Estimates for ideal, clean interfaces

ML-predicted r²SCAN+rVV10 gives P-6m2 GaSe(0001) on P212121 KAs(001) an ideal work of separation of 0.29 J/m^2.